All results below come from a machine-learned surrogate that estimates what the named method would give; none is a calculation or measurement. Some random noise has been added.

Method: ML-predicted DFT-r2SCAN; property: segregation energy per dopant atom; structure: one tellurium atom in place of a host Si atom at the interface of CaGe2 on Si(111) (remark: an idealized interface); value: about -1.7 eV.
Checked the ML-predicted DFT-r2SCAN dopant segregation energy (best interface site relative to the semiconductor interior, negative if the interface is preferred) for interstitial silver sitting between the a-Ta0.9Nb0.1O2.5 film and the Si(001) surface (remark: an idealized interface; a learned potential made the glass) and got -0.87 eV.
Applied to one nitrogen atom in an interstitial position at the buried interface of OsO2-covered SiGe(001) (remark: an idealized interface), ML-predicted DFT-r2SCAN gives the segregation energy as about -2.0 eV.
Next is a single carbon interstitial at the plane of contact between FeB4 (relaxed from COD 1512396) and Si(110) (remark: an idealized interface), where ML-predicted DFT-r2SCAN puts the segregation energy (final minus initial energy as the dopant leaves the semiconductor interior for the best interface site) at -1.77 eV.
Within the ML-predicted DFT-r2SCAN approximation, the interfacial segregation energy for one cobalt atom in an interstitial position at the interface of Si(110) with an overlayer of YGe (CrB type) (remark: an idealized interface) takes the value -3.1 eV.
Modelling the Nb3Ge/SiGe(110) interface with one sulfur atom in an interstitial position (remark: an idealized interface) with ML-predicted DFT-r2SCAN, one finds that the segregation energy (negative when the best interface site is more stable than a site inside the semiconductor) is -2.9 eV.
[ML-predicted DFT-r2SCAN] The interface segregation energy for the vanadium interstitial at the interface of Si(001) with an overlayer of a-B0.9Hf0.1O1.55 (remark: an idealized interface; a learned potential made the glass) is 0.16 eV.
For the segregation energy (negative when the best interface site is more stable than a site inside the semiconductor) for the NbGe2 (CrSi2 type)/Ge(110) interface with one niobium atom in an interstitial position (remark: an idealized interface), the ML-predicted DFT-r2SCAN value is about -3.6 eV.
Here the bulk-to-interface transfer energy (dopant energy at the best interface site minus that in the semiconductor) for tin on a host lattice site at the interface between Pt3Ga and Si(001) (remark: an idealized interface) is given by ML-predicted DFT-r2SCAN as -0.24 eV.
As for an interface between Sc5Si3 (Mn5Si3 type) and Ge(001) containing the Sb_Ge substitutional defect (remark: an idealized interface), the segregation energy (best interface site versus semiconductor bulk, negative values favour pile-up) with ML-predicted DFT-r2SCAN comes out at -1.4 eV.
We consider the Cr_i defect at the junction of a-Dy2O3 and SiGe(001) (remark: an idealized interface; a learned potential made the glass), for which the ML-predicted DFT-r2SCAN solute segregation energy (energy with the dopant at its preferred interface site less that with it in the semiconductor) is -2.7 eV.
ML-predicted DFT-r2SCAN | an extra chromium atom between lattice sites at the interface between a-Lu2O3 and Ge(001) (remark: an idealized interface; a learned potential made the glass) | interfacial segregation energy | about -0.92 eV
System: the Sb_Si substitutional defect at the boundary between Si3Ge(001) and a film of a-Al2O3 (remark: an idealized interface; a learned potential made the glass); functional: ML-predicted DFT-r2SCAN; minimum segregation energy (interface minus semiconductor interior, at the most favourable site): -1.0 eV.
Using ML-predicted DFT-r2SCAN, we find that the segregation energy (minimum dopant energy over interface sites minus its energy within the semiconductor) for an interstitial palladium atom at the plane of contact between Hf5Si3 and Ge(001) (remark: an idealized interface) is about -2.15 eV.
In the case of an interface between Sb (arsenic type) and Si(110) containing interstitial nitrogen (remark: an idealized interface), the interface segregation energy (referenced to the dopant inside the semiconductor, negative if the best interface site attracts it) from ML-predicted DFT-r2SCAN is about -0.4 eV.
The ML-predicted DFT-r2SCAN number for the minimum segregation energy (interface minus semiconductor interior, at the most favourable site) of indium at a site normally held by Ge located at the Ge(111)/PtGe2 (CaCl2 type) boundary (remark: an idealized interface) is -0.84 eV.
